Machine-learning estimates, not calculations

Compound & System & Theory & Remark & +1/0 level, VBM-referenced [eV] \\
\hline
4H-SiC & substitutional B on the Si site paired with F at a site normally held by C at nearest-neighbour distance & surrogate HSE06 & shallow levels aren't counted & 1.9 \\